Neural-network predictions for real and hypothetical materials

With ML-r²SCAN, we obtain for Rh3PtH (space group Pm-3m, no. 221) a bulk elastic modulus of 262 GPa.
With ML-r2SCAN+U+rVV10, we obtain for Y5V2O12 (space group C2/m, no. 12) a modulus of rigidity (G) of 78 GPa.
With ML-r2SCAN+rVV10, we obtain for Au(111) with a CuBr(110) overlayer (remark: this method failed a lab check) a work of separation (WoS) of 0.83 J/m2.
Calculations on P63/mmc RhTe(10-10) on P-6m2 WC(10-10), fit 2 with ML-r2SCAN+rVV10 (remark: this method failed a lab check) yield a work of separation (WoS) of 1.66 J/m2.
With ML-r2SCAN+rVV10, we obtain for 1L-GeS contacted by ZrC(100) a rigid work of separation of 1.03 J/m2.
Calculations on Ca2AlTaO6 (space group P21/c) with ML-r²SCAN yield an electron band mass of 1.52 m_0.
With ML-r2SCAN+rVV10, we obtain for Fm-3m SnTe(110) on F-43m BP(110) (remark: this method failed a lab check) a work of separation (WoS) of 0.99 J/m2.
Calculations on a (311)-oriented surface of Zr3Ge2 (space group C2/m, no. 12) with ML-r²SCAN yield an electron work function of 3.90 eV.
With ML-r2SCAN+rVV10, we obtain for amorphous gallium zinc tungsten indium oxide (Zn/(Ga+Zn+W+In) = 0.32, W/(Ga+Zn+W+In) = 0.2, In/(Ga+Zn+W+In) = 0.06) (remark: a learned potential made the glass) a Young's modulus of elasticity of 73 GPa.
With ML-r²SCAN, we obtain for Ca2TiIr3 (space group Cmmm) a formation energy from the elements of -0.56 eV per atom.
With ML-r2SCANh, we obtain for K7Li9CeMg7S17 (space group P-1) a low-frequency dielectric constant of 9.1.
With ML-r2SCAN+rVV10, we obtain for PdCoSe2 (space group P-4m2, no. 115) an ωp of 2.53 eV.